Properties predicted by machine learning for possibly hypothetical materials

[ML-r2SCAN meta-GGA] Ag₃Al₅Ba₂ in Ibam, no. 72: reflectivity for light of wavelength 650 nm = 61.3 %
[ML-r2SCAN meta-GGA] Al₅Ba₄CeSn in P6̄m2, no. 187: mean acoustic wave velocity = 2.53 km s⁻¹
[ML-r2SCAN + SOC] Sr2SiSe4 in P21/m: r2SCAN band gap with spin-orbit coupling = 2.61 eV
[ML-r2SCAN+rVV10 and r2SCAN] Ba₂Ca₂Sc₄Se₁₂Si in Ama2, no. 40: Frohlich coupling strength for holes = 2.12
[ML-r2SCAN meta-GGA] Cu₃TiZr₂ in P6₃/mmc, no. 194: minimum unscreened plasma energy over polarizations = 2.57 eV
[ML-r2SCAN meta-GGA] YCu2Ge2 in I4/mmm: ħω of the lowest plasmon = 16.1 eV
[ML-r2SCAN+rVV10] Br₆PuRb in R3̄, no. 148: effective mass of holes in the a–b plane = 5.2 m0
[ML-r2SCAN meta-GGA] Cu₄O₁₇P₄SrTi in P42₁2, no. 90, temp. 300 K: median relaxation time τ of the heat carriers = 6.8 ps
[ML-r2SCAN meta-GGA] Al₈MoPt₂ in Cmmm, no. 65: worst-axis ρ0λ = 35.1 ×10⁻¹⁶ Ω m²
[ML-r2SCAN meta-GGA] ZrTi3S6 in C2/m: 13 component of the elastic stiffness tensor in Voigt notation = 48 GPa
[ML-r2SCAN meta-GGA] CaLa₈Mg₃O₂₄Pb₄ in C2/c, no. 15: constant-volume specific heat (Cv, 298 K) = 0.341 kJ/(kg K)
[ML-r2SCAN meta-GGA] CaNi₄Si₄Zn in P4/mmm, no. 123: absorption cross section per unit volume of a small sphere in water from 700 to 1350 nm = 5.84 μm²/μm³